Surrogate-model predictions for real and hypothetical materials (not simulated directly)

Within ML-r2SCAN, C5H3N3OS (C2/c) is found to have an ionic permittivity of 1.15.
Within ML-r2SCAN+U and HSE06, YAgF5 (C2/c) is found to have an ionic permittivity of 4.7.
Within ML-r2SCAN, LiTaRuO5 (P-1) is found to have an ionic permittivity of 19.7.
K2BSeO4F3 (P3m1) was studied in ML-r2SCAN, where its ionic permittivity equals 3.07.
Within ML-r2SCAN, ScVWO7 (P213) is found to have an ionic permittivity of 7.2.
RuV2O5 (P2/c) was studied in ML-r2SCAN+U and HSE06, where its ionic permittivity equals 12.9.
KTlI4 (P21/c) was studied in ML-r2SCAN and r2SCAN+rVV10, where its ionic permittivity equals 3.34.
Sr2CaO3 (P-3m1) was studied in ML-r2SCAN, where its ionic permittivity equals 12.7.